| compound | space group | method | result |
|---|---|---|---|
| Ruddlesden–Popper Sr3Zr2O7 | Cmc21 | ML-r2SCAN | phonon free energy at 200 K 39 meV atom⁻¹ |
| Ba3ZnTa2Se9 | P-3m1 | ML-r2SCAN | ionic dielectric constant 55 |
| Ca3LaSb3 | R-3 | ML-r²SCAN+rVV10 | elastic stiffness constant C12 25 GPa |
| Sr2MnRuO6 | C2/m | ML-r²SCAN+U | longitudinal sound velocity v_L 6.4 km/s |
| KCdSbS3 | C2/c | ML-r²SCAN+rVV10 | predicted smallest direct gap including spin–orbit coupling (SOC) 2.4 eV |
| TbSbO4 | I41/amd | ML-r²SCAN shifted to the HSE06 gap | n_c(589 nm) 1.9 |
| InTi2O5 | Pbam | ML-r²SCAN+U | phonon free energy at 100 K 65 meV atom⁻¹ |
| CaRu2In3 | P6/mmm | ML-r2SCAN | lowest plasmon energy 12 eV |
| La2Mg4CrIr | Amm2 | ML-r2SCAN | bandwidth of spin-wave excitations 105 meV |
| Au6InSn | P4/mmm | ML-r2SCAN | best-axis ρλ 11 ×10⁻¹⁶ Ω m² |
| La2MgGa4Al3 | P-4m2 | ML-r2SCAN | volume per atom 21 Å3/atom |
| Li2MgNi2CuAs3 | Amm2 | ML-r2SCAN | 550 nm reflectance 35 % |